# Approximate values from a learned model for known or invented materials

[ML-r²SCAN+rVV10] TiC(100)/GaS monolayer: work of separation without relaxation = 0.42 J m-2
[ML-r²SCAN+rVV10] monolayer α-In2Se3 (octahedral In down) on Bi(01-12): work of separation without relaxation = 0.38 J m-2
[ML-r²SCAN+rVV10] monolayer SnSe2 on Co(0001): work of separation without relaxation = 3.30 J m-2
[ML-r²SCAN+rVV10] TaC(100)/Bi2Se3 monolayer: work of separation without relaxation = 0.73 J m-2
[ML-r²SCAN+rVV10] CuZn(110)/BiOCl monolayer: work of separation without relaxation = 0.29 J m-2
[ML-r²SCAN+rVV10] monolayer SnS on Tl(0001): work of separation without relaxation = 0.49 J m-2
[ML-r²SCAN+rVV10] IrTe2/MoSe2 monolayer: work of separation without relaxation = 0.32 J m-2
[ML-r²SCAN+rVV10] monolayer Sb2Te3 on Mg(10-10): work of separation without relaxation = 0.82 J m-2
[ML-r²SCAN+rVV10] ZrSiS/MoTe2 monolayer: work of separation without relaxation = 0.32 J m-2
[ML-r²SCAN+rVV10] Sn(101)/α-In2Se3 monolayer (tetrahedral In down): work of separation without relaxation = 0.28 J m-2
[ML-r²SCAN+rVV10] ZrSiSe/MoSSe monolayer (Se side down): work of separation without relaxation = 0.30 J m-2
[ML-r²SCAN+rVV10] Ir(111)/SnSe monolayer: work of separation without relaxation = 1.81 J m-2
[ML-r²SCAN+rVV10] Ti(0001)/GeSe monolayer: work of separation without relaxation = 5.00 J m-2
[ML-r²SCAN+rVV10] Co(0001)/PdS2 monolayer: work of separation without relaxation = 2.22 J m-2
[ML-r²SCAN+rVV10] monolayer Bi2Se3 on As(0001): work of separation without relaxation = 0.28 J m-2
[ML-r²SCAN+rVV10] NbS2/ZrNCl monolayer: work of separation without relaxation = 0.24 J m-2
[ML-r²SCAN+rVV10] ZrC(100)/BiOCl monolayer: work of separation without relaxation = 0.39 J m-2
[ML-r²SCAN+rVV10] HfSiS/TiS3 monolayer: work of separation without relaxation = 0.33 J m-2
[ML-r²SCAN+rVV10] Sn(101)/WSi2N4 monolayer: work of separation without relaxation = 0.29 J m-2
[ML-r²SCAN+rVV10] Ir(110)/PtS2 monolayer: work of separation without relaxation = 2.30 J m-2
[ML-r²SCAN+rVV10] monolayer WSSe (Se side down) on IrTe2: work of separation without relaxation = 0.31 J m-2
[ML-r²SCAN+rVV10] monolayer GeS on Cr(110): work of separation without relaxation = 4.61 J m-2
[ML-r²SCAN+rVV10] Hf(0001)/WSSe monolayer (S side down): work of separation without relaxation = 2.71 J m-2
[ML-r²SCAN+rVV10] monolayer InSe on RhTe2: work of separation without relaxation = 0.29 J m-2
[ML-r²SCAN+rVV10] Nb2CS2/antimonene monolayer: work of separation without relaxation = 0.30 J m-2
[ML-r²SCAN+rVV10] Al(110)/WSSe monolayer (Se side down): work of separation without relaxation = 0.48 J m-2
[ML-r²SCAN+rVV10] Tl(0001)/BiOCl monolayer: work of separation without relaxation = 0.33 J m-2
[ML-r²SCAN+rVV10] monolayer SnO on NbS2: work of separation without relaxation = 0.30 J m-2
[ML-r²SCAN+rVV10] HfTe2/Sb2Te3 monolayer: work of separation without relaxation = 0.25 J m-2
[ML-r²SCAN+rVV10] As(01-12)/SnSe monolayer: work of separation without relaxation = 0.44 J m-2
[ML-r²SCAN+rVV10] Ga(010)/ZrS2 monolayer: work of separation without relaxation = 0.86 J m-2
[ML-r²SCAN+rVV10] monolayer WSSe (S side down) on AuAl2(111): work of separation without relaxation = 0.59 J m-2